In place of calculations or measurements, all entries below give a machine-learned model's estimate of what the named method would yield. Some random noise has been added.

ML-predicted r2SCAN dopant segregation energy (best interface site relative to the semiconductor interior, negative if the interface is preferred) for the Mo (bcc)/Si(110) heterointerface hosting a single O interstitial (remark: an idealized interface): about -0.3 eV.
In ML-predicted HSE06, the pair dissociation energy (energy needed to split the neutral pair into isolated neutral defects) associated with the first-neighbour pair formed by the Zn adatom and the Sb-on-Se substitution in monolayer MoSe2 is 1.50 eV.
Estimated separation energy per unit area (after relaxation, impurity kept on the side that minimizes the energy) for a layer of Os(0001) on a substrate of PdCoO2(01-12) (delafossite structure) with Mg at a dose of 2.9e14 cm^-2 sandwiched between them (remark: not checked against measurements) (ML-predicted r2SCAN): about 0.9 J/m².
The table lists the ML-predicted HSE06 interstitial detachment energy (cost of moving the added interstitial far from the cluster, all species neutral) for Pd at an interstitial site trapped by a vacancy whose nearest neighbours include three Ga in diamond-cubic Ge (Fd-3m) as 3.1 eV.
